Predictions of a model fitted to DFT for known or invented materials (not simulated directly):

the Ge/AlxGa1−xAs (x = 0.5625) interface on GaAs(001) was studied in ML-HSE06 with spin–orbit coupling (remark: this method failed a lab check), where its valence band offset of Ge with respect to Al0.5625Ga0.4375As equals 0.94 eV.